Q: What does ML-r²SCAN give for Zn2Pt3 (C2/m)?
A: The shear modulus G is 64 GPa.

Q: What does ML-r²SCAN give for BiSbSe (Pnma)?
A: The shear modulus G is 14.1 GPa.

Q: What does ML-r²SCAN give for Al3ReO6 (R-3)?
A: The shear modulus G is 139 GPa.

Q: What does ML-r²SCAN give for NiRh4Ga3 (Pmmm)?
A: The shear modulus G is 90 GPa.